ML-r2SCAN+rVV10 with HSE06 band edges gives orthorhombic Zr$_2$Se(100) on trigonal SrMg$_2$N$_2$(10$\bar{1}$1) (remark: this method failed a lab check) an electron Schottky barrier of 1.42 eV.
ML-r²SCAN predicts that an isolated Fe solute atom in magnesium [P6$_3$/mmc] has an enthalpy of solution from the pure element of 1.01 eV.
ML-r²SCAN gives an isolated P solute atom in hafnium [P6$_3$/mmc] an enthalpy of solution from the pure element of -0.81 eV.
ML-r²SCAN predicts that the V$_{Cu}^{×}$ defect in Cu3 Pt4 [R$\bar{3}$m] (Cu-rich) has a formation enthalpy of 1.12 eV.